Values estimated by a neural network for known or invented materials

With ML-r²SCAN, we obtain for monoclinic Mn2 Pt9 Ti1 (Cm, monoclinic) an avg. Im ε_inter for λ from 800 to 2500 nm of 49.9. Calculations on tetragonal In1 Rh5 S4 (P4/mmm, tetragonal) with ML-r²SCAN yield an avg. Im ε_inter for λ from 800 to 2500 nm of 28.4. With ML-r²SCAN, we obtain for Hf6GeY (P4/mmm) an avg. Im ε_inter for λ from 800 to 2500 nm of 48.4. With ML-r²SCAN, we obtain for CaIrIn4 (Pmma) an avg. Im ε_inter for λ from 800 to 2500 nm of 20.6. Calculations on tetragonal Al1 Au4 Ba2 In2 (I4/mmm, tetragonal) with ML-r²SCAN yield an avg. Im ε_inter for λ from 800 to 2500 nm of 28.8. With ML-r²SCAN, we obtain for AgPdSe4 (P2/m) an avg. Im ε_inter for λ from 800 to 2500 nm of 24.2. With ML-r²SCAN, we obtain for YbRuV (Pnma) an avg. Im ε_inter for λ from 800 to 2500 nm of 47.8. With ML-r2SCAN+rVV10, we obtain for tetragonal Bi4 Rh1 (I4₁/a, tetragonal) an avg. Im ε_inter for λ from 800 to 2500 nm of 47.4. With ML-r²SCAN, we obtain for tetragonal In2 Ni2 Sc1 (P4/nmm, tetragonal) an avg. Im ε_inter for λ from 800 to 2500 nm of 35.9. With ML-r²SCAN, we obtain for monoclinic Co12 Cu2 Hf4 In3 Ta1 (P2/m, monoclinic) an avg. Im ε_inter for λ from 800 to 2500 nm of 32.7. With ML-r²SCAN, we obtain for tetragonal Ca1 Ge1 Mg2 Pt1 (I4mm, tetragonal) an avg. Im ε_inter for λ from 800 to 2500 nm of 16.8. With ML-r²SCAN, we obtain for rhombohedral Na1 Te2 Tl1 (R3̄m, rhombohedral) an avg. Im ε_inter for λ from 800 to 2500 nm of 8.2. Calculations on tetragonal Al1 Cd2 Sc2 (P4/mbm, tetragonal) with ML-r²SCAN yield an avg. Im ε_inter for λ from 800 to 2500 nm of 32.5. Calculations on hexagonal Ag1 Ga3 Sn2 Y3 (P6̄2m, hexagonal) with ML-r²SCAN yield an avg. Im ε_inter for λ from 800 to 2500 nm of 32.5. Calculations on orthorhombic Ca1 Pd1 Rh1 Sn1 (Cmc2₁, orthorhombic) with ML-r²SCAN yield an avg. Im ε_inter for λ from 800 to 2500 nm of 29.6. With ML-r²SCAN, we obtain for tetragonal Ca2 In1 Ir4 Si3 (P4̄m2, tetragonal) an avg. Im ε_inter for λ from 800 to 2500 nm of 36.3. Calculations on rhombohedral Al3 Ga3 Y2 (R3̄m, rhombohedral) with ML-r²SCAN yield an avg. Im ε_inter for λ from 800 to 2500 nm of 53.1. With ML-r²SCAN, we obtain for Rh3Mn2Pd (P4/mmm) an avg. Im ε_inter for λ from 800 to 2500 nm of 57.0. With ML-r²SCAN, we obtain for monoclinic Ac6 S3 Se1 Te2 (C2/m, monoclinic) an avg. Im ε_inter for λ from 800 to 2500 nm of 24.4. With ML-r²SCAN, we obtain for tetragonal Ga2 Ni1 Ru1 (P4/mmm, tetragonal) an avg. Im ε_inter for λ from 800 to 2500 nm of 22.9. Calculations on Ti6CoGa2 (P-62m) with ML-r²SCAN yield an avg. Im ε_inter for λ from 800 to 2500 nm of 34.6. With ML-r2SCAN+rVV10, we obtain for orthorhombic Ir2 Ta1 Te2 (Pbam, orthorhombic) an avg. Im ε_inter for λ from 800 to 2500 nm of 14.4. With ML-r²SCAN, we obtain for cubic Ca1 La1 Pd4 (F4̄3m, cubic) an avg. Im ε_inter for λ from 800 to 2500 nm of 34.7. Calculations on monoclinic Al5 Au7 Cu12 Pr7 Sr2 (Pm, monoclinic) with ML-r²SCAN yield an avg. Im ε_inter for λ from 800 to 2500 nm of 44.6. With ML-r²SCAN, we obtain for tetragonal Ni2 Sc3 Zn1 (P4/mmm, tetragonal) an avg. Im ε_inter for λ from 800 to 2500 nm of 19.9. Calculations on hexagonal Cu4 Pd1 Zr1 (P6̄2m, hexagonal) with ML-r²SCAN yield an avg. Im ε_inter for λ from 800 to 2500 nm of 42.8. With ML-r²SCAN, we obtain for LaSiRh (Pnma) an avg. Im ε_inter for λ from 800 to 2500 nm of 31.1. With ML-r²SCAN, we obtain for monoclinic Pd1 Pt3 Sn4 (Pm, monoclinic) an avg. Im ε_inter for λ from 800 to 2500 nm of 30.5. Calculations on LaInAg2Au4 (R-3m) with ML-r²SCAN yield an avg. Im ε_inter for λ from 800 to 2500 nm of 46.6. With ML-r²SCAN, we obtain for Zr3VPt2SiIn2 (Amm2) an avg. Im ε_inter for λ from 800 to 2500 nm of 30.2. With ML-r²SCAN, we obtain for monoclinic Au4 Sc2 Zn1 (C2/m, monoclinic) an avg. Im ε_inter for λ from 800 to 2500 nm of 29.4. Calculations on MgBe2PdRu2 (Pnma) with ML-r²SCAN yield an avg. Im ε_inter for λ from 800 to 2500 nm of 40.0.